Surrogate-model predictions for known or invented materials:

We ran ML-r²SCAN on triclinic KAlGe2O6 (P-1, triclinic) and found that its electron polaron binding energy Ep is 142 meV. We ran ML-r²SCAN on Ca8Ni2Zn (Cm) and found that its −Re(ε)/Im(ε) at a wavelength of 633 nm is 0.9. When rhombohedral Fr3WO3F3 (R3, rhombohedral) is calculated with ML-r²SCAN, the mn* parallel to the (001) plane is 1.2 mₑ. We ran ML-r²SCAN + SOC on monoclinic KAuAsS3 (C2/m, monoclinic) and found that its α (VB spin splitting) is 0.000 eV Å.